These calculated values have been blurred a little, so none is exact.

Modelling bismuth in tungsten at 600 K with approximate r2SCAN, one finds that the segregation energy at the deepest site is -2.83 eV.
For calcium in rhodium at 800 K, we find the approximate r2SCAN segregation energy at the deepest site to be -1.36 eV.
Evaluating the segregation energy at the deepest site for Mg in Ru at 550 K with approximate r2SCAN gives -0.61 eV.
The approximate r2SCAN number for the segregation energy at the deepest site of bismuth in gold at 750 K is -0.8 eV.
Going by approximate r2SCAN, the segregation energy at the deepest site for strontium in titanium at 850 K should be -0.66 eV.
For the segregation energy at the deepest site for palladium in titanium at 600 K, the approximate r2SCAN value is -0.24 eV.
The segregation energy at the deepest site that approximate r2SCAN assigns to osmium in tungsten at 750 K is about -1.68 eV.
Our approximate r2SCAN estimate of the segregation energy at the deepest site for Zn in Ag at 550 K is about -0.68 eV.
The value we adopt for the approximate r2SCAN segregation energy at the deepest site of rhenium in platinum at 500 K is -0.23 eV.
For reference, the approximate r2SCAN segregation energy at the deepest site for phosphorus in copper at 500 K is -1.0 eV.
Here the segregation energy at the deepest site for tungsten in platinum at 750 K is given by approximate r2SCAN as 0.1 eV.
For the segregation energy at the deepest site of Al in Ir at 550 K, approximate r2SCAN yields -0.44 eV.
